Surrogate-model predictions

* α-Al2O3, As_Al-Ni_Al pair: estimated HSE06 (remark: shallow levels aren't counted) location of ε(-4/-5) above the valence band edge 7.84 eV
* InGaZnO4 (P2/m), missing Ga atom paired with a Cr atom at an interstitial site, an ordered alloy: surrogate HSE06 (remark: shallow levels aren't counted) transition level below conduction band (+1/0) 1.21 eV
* Hf0.5Zr0.5O2 in hafnia's polar orthorhombic form, with Hf and Zr in alternate (001) planes, complex of Co at an interstitial site and an extra Co atom between lattice sites at nearest-neighbour separation: estimated HSE06 binding energy (positive if they attract) (Co_i(-1) + Co_i(-1) → Co_i–Co_i(-2)) 0.5 eV
* β-Si3N4 (P63/m), single H interstitial paired with the Fe_i defect at nearest-neighbour distance: surrogate HSE06 binding energy (attraction positive) for Fe_i(+1) + H_i(+1) → Fe_i–H_i(+2) -0.57 eV
* zinc-blende BAs, silicon in place of one arsenic atom beside bromine on the arsenic site: ML-estimated HSE06 (remark: shallow levels aren't counted) transition level above valence band (+1/0) 1.17 eV
* zinc-blende ZnS (F-43m), nearest-neighbour pair of one H atom in an interstitial position and Ba at a site normally held by Zn: surrogate HSE06 fixed-charge binding energy (q = +1) 0.42 eV
* quartz-type GeO2, N at an O site paired with interstitial Cu: surrogate HSE06 (remark: shallow levels aren't counted) thermodynamic 0/-2 level above the valence band 5.4 eV
* zinc-blende InP (F-43m), Ga atom occupying a P site paired with O at a P site: ML-estimated HSE06 energy gain upon Ga_P(0) + O_P(+1) → Ga_P–O_P(+1) 0.46 eV
* cassiterite (SnO2), C_O-V_O complex: surrogate HSE06 fixed-charge binding energy (q = +2) 1.21 eV
* 2H-tungsten diselenide, magnesium substituting for tungsten neighboring a vanadium interstitial defect: estimated HSE06 (remark: shallow levels aren't counted) trap level Et − Ev (-/2-) 1.42 eV
* monoclinic ZrO2 (P21/c), extra, interstitial O atom beside Mg in place of one Zr atom: ML-estimated HSE06 (remark: shallow levels aren't counted) position of the +1/0 level above the VBM 1 eV
* 3C-SiC, Nb substituting Si and migrating via a Si vacancy [+4]: ML-estimated r2SCAN migration enthalpy 5.3 eV
* bixbyite In2O3 (Ia-3), complex of the F interstitial and an interstitial Co atom at nearest-neighbour separation: ML-predicted HSE06 (remark: shallow levels aren't counted) distance of the +1/0 level below the conduction band 0.29 eV
* GaN (P63mc), Ru migration by the interstitial mechanism, wurtzite, charge +3: estimated r2SCAN migration barrier 1.96 eV
* ferroelectric orthorhombic HfO2, As substituting for O paired with an extra H atom between lattice sites at nearest-neighbour distance: ML-predicted HSE06 binding energy of the pair in charge state 0 0.76 eV
* bulk 2H-MoS2, P in interstitial configuration in charge state +3: ML-estimated r2SCAN long-range migration barrier 1.42 eV
* fluorite CeO2, B_Ce substitution paired with chlorine on the oxygen site: ML-HSE06 binding energy in the neutral charge state 4.15 eV
* cubic Y2O3 (Ia-3), nearest-neighbor pair of La replacing an Y atom and substitutional C on the Y sublattice: estimated HSE06 energy released by the reaction C_Y(-4) + La_Y(0) → C_Y–La_Y(-4) 0.62 eV
* Ga2O3, C interstitial, q = -2, β-phase: surrogate HSE06 activation energy for migration 1.6 eV
* sphalerite-type CdTe, tin substituting for cadmium paired with a Ta_Cd substitution: estimated HSE06 (remark: shallow levels aren't counted) location of ε(+3/+1) above the valence band edge 0.63 eV
* rock-salt MgO, single Ag atom replacing Mg in the first coordination shell of F on the O sublattice: ML-estimated HSE06 (remark: shallow levels aren't counted) +2/+1 charge-state transition energy above the VBM 0.15 eV
* rhombohedral LaAlO3 (R-3c), Cu_Al-In_Al complex: ML-estimated HSE06 (remark: shallow levels aren't counted) transition level below conduction band (0/-1) 4.16 eV
* zinc-blende GaSb, P on the Sb sublattice and a single Mn atom replacing Ga side by side: estimated HSE06 (remark: shallow levels aren't counted) 0/-1 level relative to the VBM 0.15 eV
* diamond cubic Si, phosphorus on a lattice site neighboring the vanadium interstitial: estimated hybrid DFT (HSE06) pairing energy (isolated defects minus complex) for (P_{Si}-vanadium_{i}) (q = 0) formed from P_{Si} (q = +1) + vanadium_{i} (q = 0) + e⁻ 0.51 eV